# Predictions of a model fitted to DFT for real and hypothetical materials (not calculations)

ML-PBE0 run on Ra2DyTaO6 [P-3m1] (remark: without LO-TO splitting) finished: highest phonon wavenumber at q = 0 (without LO–TO splitting) = 814 1/cm
ML-r²SCAN+rVV10 with HSE06 band edges run on HgCd2Te3 [Cmc2_1, no. 36], I-on-Te substitution, at the chemical potential limit most favorable to the defect (remark: further charges may be stable) finished: E_form (EF at midgap) = 0.3 eV